# Output of a DFT surrogate for materials that may not exist (not calculations)

[ML-DFT (r2SCAN)] (31-42)-oriented Hf₁₂S₁₃ surface (R-3): work function = 3.4 eV